# Machine-learning estimates

ML-DFT-r2SCAN run on Sr3La6CoSn7 (space group #29) finished: Poisson ratio = 0.256
ML-DFT-r2SCAN run on ordered Ta0.75Nb0.25C (space group #65) finished: Poisson ratio = 0.223